Surrogate-model predictions

| Formula | Theory | Remark | Ideal work of separation (W_sep) [J/m²] |
|---|---|---|---|
| Tm(0001) covered by PdGa(111) | estimated r²SCAN+rVV10 | - | 3.76 |
| Mo3Ga(110) covered by LaSn3(100) | estimated r²SCAN+rVV10 | - | 3.53 |
| NaInS2(10-14) covered by ZnAs(010) | estimated r²SCAN+rVV10 | - | 0.61 |
| CsS(011) covered by VNi3(112) | estimated r²SCAN+rVV10 | this method failed a lab check: work of separation | 1.48 |
| Pnma MoGe2(001) on Cmmm Nb5B6(010) | estimated r²SCAN+rVV10 | - | 4.47 |
| P63/mmc Cd(10-11) on P6/mmm TaB2(10-12) | estimated r²SCAN+rVV10 | - | 2.58 |
| Ta4N5(001) covered by TaO2(110) | estimated r²SCAN+rVV10 | - | 1.63 |
| TiN(100) covered by Sn(100) | estimated r²SCAN+rVV10 | - | 0.98 |